ML-r2SCAN+rVV10 with HSE06 band edges gives single-layer GaSe supported on PdBi2 (remark: this method failed a lab check) an electron barrier height of 0.51 eV.

ML-r2SCAN+rVV10 with HSE06 band edges gives single-layer PbI2 supported on PtTe2 (remark: this method failed a lab check) an electron barrier height of 0.13 eV.

ML-r2SCAN+rVV10 with HSE06 band edges predicts that single-layer SnS supported on NiSi2(111) (remark: this method failed a lab check) has an electron barrier height of 1.02 eV.

ML-r2SCAN+rVV10 with HSE06 band edges predicts that monolayer ZrS3 on TaN(110) (remark: this method failed a lab check) has an electron barrier height of -0.07 eV.